Surrogate-model predictions

rhombohedral InF3(01-12) deposited on cubic BaF2(111) by estimated r²SCAN+rVV10 → interfacial work of separation 1 J m-2
P63/mmc SrAgP(10-14) on Pmn21 Te2SO7(010) by estimated r²SCAN+rVV10 → interfacial work of separation 1 J m-2
P4/mmm NbIr(110) on P42/n Zr3Ge(100) by estimated r²SCAN+rVV10 → interfacial work of separation 4.5 J m-2
orthorhombic LaRh(010) deposited on tetragonal CuInSe2(110) by estimated r²SCAN+rVV10 (remark: this method failed a lab check: work of separation) → interfacial work of separation 1.4 J m-2
LaPO4(001) with a CoAl(110) overlayer by estimated r²SCAN+rVV10 (remark: this method failed a lab check: a work of adhesion's change between two substrates) → interfacial work of separation 0.9 J m-2
cubic CoAl(110) deposited on hexagonal Zr5Al3C(10-10) by estimated r²SCAN+rVV10 → interfacial work of separation 3.7 J m-2
F-43m AlP(100) on P63/mmc MoSe2(0001) by estimated r²SCAN+rVV10 → interfacial work of separation 0.3 J m-2
cubic Ta(100) deposited on cubic LuN(100) by estimated r²SCAN+rVV10 (remark: this method failed a lab check: work of separation) → interfacial work of separation 4.1 J m-2
cubic Sc3InN(100) deposited on cubic HgPo(100) by estimated r²SCAN+rVV10 → interfacial work of separation 2.9 J m-2
I4/mcm Ni2B(110) on P4/mmm SrNb4O6(001) by estimated r²SCAN+rVV10 → interfacial work of separation 1.7 J m-2
orthorhombic Ni2Si(001) deposited on cubic ScSe(100) by estimated r²SCAN+rVV10 → interfacial work of separation 2.3 J m-2
tetragonal NbIr(101) deposited on hexagonal BeO(11-20) by estimated r²SCAN+rVV10 (remark: this method failed a lab check: work of separation) → interfacial work of separation 1 J m-2
hexagonal ZnO(0001)A deposited on trigonal Nd2O3(0001) by estimated r²SCAN+rVV10 → interfacial work of separation 2.5 J m-2
cubic Ir(111) deposited on tetragonal AgLaOS(102) by estimated r²SCAN+rVV10 (remark: this method failed a lab check: work of separation) → interfacial work of separation 1.8 J m-2
Im-3m Fe(100) on Pnma CaZrO3(010) by estimated r²SCAN+rVV10 (remark: this method failed a lab check: work of separation) → interfacial work of separation 2.1 J m-2
Fm-3m TaC(100) on R-3m BaSiF6(11-20) by estimated r²SCAN+rVV10 (remark: this method failed a lab check: work of separation) → interfacial work of separation 0.5 J m-2